Neural-network predictions for known or invented materials (not simulated directly).

crystal, space group, case, method, remark, result
CrB-type NiB(010)/rock-salt NaI(100) Schottky contact, -, -, ML-r²SCAN+rVV10 with HSE06 band edges, this method failed a lab check, ΦBn 2.3 eV
TaZn12Ga2Fe3Ag10, P4/nmm, "Ga vacancy hopping, path: the easiest", ML-r²SCAN on a learned potential's paths, -, migration energy barrier 1.1 eV
ferroelectric orthorhombic HfO2(210)/cubic SiC2N4(111) junction, -, -, ML-r²SCAN+rVV10 with HSE06 band edges, -, Ev(HfO2) - Ev(SiC2N4) -0.9 eV
Mo3Cd on amorphous ZrO2, -, -, ML-DFT (r2SCAN), a learned potential made the glass, unrelaxed work of separation 1.3 J/m²
interface of MgSe with MgSeTe (25% Te) on a (001) InAs0.5625P0.4375 substrate, -, -, ML-HSE06 with spin–orbit coupling, this method failed a lab check, Ec(MgSe0.75Te0.25) - Ec(MgSe) 0.0 eV
K3AlBi2, Ibam, -, ML-r²SCAN+rVV10, -, effective hole mass 1.5 m_0
NaBe2ScY6V2O18, R-3m, -, ML-DFT (r2SCAN), -, modulus of elasticity in shear 60 GPa
Nb4Al11, P6/mmm, (11-21) surface, ML-DFT (r2SCAN), -, workfunction 4.3 eV
BaPt5Sn2, Immm, -, ML-DFT (r2SCAN), -, bulk modulus B0 126 GPa
Al2Zn2Ni7P2Pd8, Cmmm, -, ML-DFT (r2SCAN), -, intraband plasma frequency 3.4 eV
P63/mmc SrAgP(0001) on R-3m GeSb2Te4(0001), -, -, ML-r²SCAN+rVV10, this method failed a lab check, ideal work of separation (W_sep) 0.7 J/m²
a-Si0.78Ta0.13B0.09O0.568N0.968, -, -, ML-DFT (r2SCAN), a learned potential made the glass, static k value 8
monolayer ZrS3 on Ga(010), -, -, ML-r²SCAN+rVV10, -, unrelaxed work of separation W_sep 0.9 J/m²
SmCuAs2, P4/nmm, (111) surface, ML-DFT-PBEsol, -, specific surface energy 1.0 J/m²
Ca2FeOsO6, Pca2_1, 300 K, ML-r²SCAN+U, -, monoisotopic lattice thermal conductivity 4 W/(m·K)
Hf4Ti28VMo7, I4/mmm, -, ML-DFT (r2SCAN), -, ΔHf 0.0 eV atom⁻¹
Ra2Sr4Zn3O9, P4mm, -, ML-hybrid DFT (HSE06), -, high-frequency dielectric constant 3.8
monolayer InSe contacted by Rh(100), -, -, ML-r²SCAN+rVV10 with HSE06 band edges, this method failed a lab check, ΦBn 0.7 eV
Cu(001) on LiYF4(112) (scheelite structure), -, -, ML-r²SCAN+rVV10, this method failed a lab check, separation work 0.5 J/m²
a-As27Si29S44, -, -, ML-r²SCAN+D3, a learned potential made the glass, predicted band gap (tail states excluded) 2.2 eV
GdBe[BO3(OH)](OH), P2_1, -, ML-r²SCAN+rVV10, -, predicted energy gap 4.9 eV
H32C19N8O8, P6_3mc, -, ML-hybrid DFT (HSE06), -, predicted energy gap 4.6 eV
Th3Hg3O4, P-3m1, -, ML-DFT (r2SCAN), -, ρ(300 K) 36 micro-ohm cm
C3TlH9, P-6, -, ML-r²SCAN+rVV10, without LO-TO splitting, top zone-centre optical mode 3327 cm^-1